Estimates for ideal, clean interfaces

compound & theory & remark & result \\
\hline
cubic CaS(100) with a cubic Ir(111) overlayer & surrogate r²SCAN+rVV10 & this method failed a lab check: work of separation & interface separation energy 1.41 J m⁻² \\
cubic YbPd(110) with a rhombohedral PdCoO2(01-12) overlayer & surrogate r²SCAN+rVV10 & - & interface separation energy 2.52 J m⁻² \\
cubic Co2MnGe(100) with a hexagonal Ti3Al(10-10) overlayer & surrogate r²SCAN+rVV10 & - & interface separation energy 4.98 J m⁻² \\
Fm-3m TaN(100) on R32 Ni3S2(10-11) & surrogate r²SCAN+rVV10 & - & interface separation energy 1.88 J m⁻² \\
Be(0001) on Zr-ended ZrB2(0001) (aluminium diboride structure) & surrogate r²SCAN+rVV10 & this method has passed no lab check, and failed one on pairs that react & work of interfacial separation per unit area 3.95 J m⁻² \\
cubic TiPtSn(110) with a cubic LaCd(110) overlayer & surrogate r²SCAN+rVV10 & this method failed a lab check: work of separation & interface separation energy 2.46 J m⁻² \\
cubic Li(110) with a tetragonal SrGa4(112) overlayer & surrogate r²SCAN+rVV10 & - & interface separation energy 1.42 J m⁻² \\
hexagonal Nb4AlC3(0001) with a cubic MgPd(110) overlayer & surrogate r²SCAN+rVV10 & - & interface separation energy 3.27 J m⁻² \\